ML estimates (not first-principles results):

Formula  Space group  System  Functional  Result
(011)-oriented orthorhombic Cu2YLa surface  Amm2  -  an ML model of the study of adsorption in HSE06+D4 (starting from r²SCAN's structures)  adsorption energy of CO by HSE06+D4 -2.37 eV
(101)-oriented orthorhombic Ru6Ta5Li surface  Immm  -  an ML model of the study of adsorption in HSE06+D4 (starting from r²SCAN's structures)  adsorption energy of Cl by HSE06+D4 -2.57 eV
(010)-oriented monoclinic Hg2Ge2As3Bi surface  Cm  -  ML-r2SCAN  adsorption energy of OH by r2SCAN -0.32 eV
(011)-oriented orthorhombic Ni3Sc2 surface  Immm  -  an ML model of the study of adsorption in HSE06 (starting from r²SCAN's structures)  adsorption energy of H by HSE06 -0.94 eV
(0001)-oriented rhombohedral CrCoN2 surface  R3m  -  ML-RPBE  adsorption energy of O by RPBE 1.05 eV
(111)-oriented orthorhombic GaMg5 surface  Cmmm  -  ML-RPBE  adsorption energy of N by RPBE -0.53 eV
WRhPt2  I-4m2  (001) surface  an ML model of the study of adsorption in HSE06+D4 (starting from r²SCAN's structures)  adsorption energy of O by HSE06+D4 -0.10 eV
(10-12)-oriented trigonal HfPa2N3 surface  P-3m1  -  ML-RPBE  adsorption energy of N by RPBE -1.19 eV
(310)-oriented cubic copper(II) gallate surface  Fd-3m  -  ML-RPBE  adsorption energy of Cl by RPBE -0.25 eV
(100)-oriented orthorhombic Nb4P3N surface  Pmm2  -  ML-r2SCAN  adsorption energy of CO by r2SCAN -2.16 eV
(11-20)-oriented rhombohedral ThY3Si2Se2 surface  R3m  -  an ML model of the study of adsorption in HSE06+D4 (starting from r²SCAN+rVV10's structures)  adsorption energy of C by HSE06+D4 2.33 eV
(110)-oriented tetragonal Ni4Fe5 surface  I4/mmm  -  an ML model of the study of adsorption in HSE06+D4 (starting from r²SCAN's structures)  adsorption energy of C by HSE06+D4 1.85 eV
(201)-oriented monoclinic PuLa4Se7 surface  Cm  -  ML-RPBE  adsorption energy of S by RPBE -1.22 eV
DyCuP  P63/mmc  (0001) surface  ML-RPBE  adsorption energy of N by RPBE -1.16 eV
Ca2Ag3Pt4Au3  Pc  (010) surface  ML-BEEF-vdW, on RPBE's structures  adsorption energy of H by BEEF-vdW -0.48 eV
(001)-oriented monoclinic Sn2Zn4La3 surface  C2/m  -  ML-RPBE  adsorption energy of N by RPBE -1.04 eV
(001)-oriented tetragonal Pt2GdGe2 surface  I4/mmm  -  ML-RPBE  adsorption energy of CH3 by RPBE 0.61 eV
BaNi2As2  I4/mmm  (103) surface  ML-r2SCAN  adsorption energy of OOH by r2SCAN 2.56 eV
(20-1)-oriented monoclinic Cu9YBa3As7 surface  C2/m  -  an ML model of the study of adsorption in HSE06+D4 (starting from r²SCAN's structures)  adsorption energy of OH by HSE06+D4 -1.11 eV
(100)-oriented monoclinic AsTaO4 surface  P21/c  -  ML-RPBE  adsorption energy of OOH by RPBE 4.80 eV
(10-1)-oriented monoclinic Sb2Se3O10 surface  P2/m  -  an ML model of the study of adsorption in HSE06 (starting from r²SCAN+rVV10's structures)  adsorption energy of H by HSE06 0.19 eV
(010)-oriented orthorhombic V3Nb7Sr3S12O15 surface  Fmmm  -  ML-RPBE  adsorption energy of O by RPBE 1.43 eV
(11-1)-oriented monoclinic FeAlMn2La6S14 surface  C2/c  -  ML-RPBE  adsorption energy of N by RPBE 1.31 eV
La3Sc2Ga  P21/c  (100) surface  ML-r2SCAN  adsorption energy of H by r2SCAN -0.99 eV